{"formula": "two-layer MoMnTeO₆ slab", "xc": "ML-r²SCAN+rVV10", "remark": "this method failed a lab check", "work of separation [J/m²]": 0.541}
{"formula": "Sc₃ZrZn₄ (110)", "sg": "No. 123", "xc": "ML-DFT-r2SCAN", "work function [eV]": 3.94}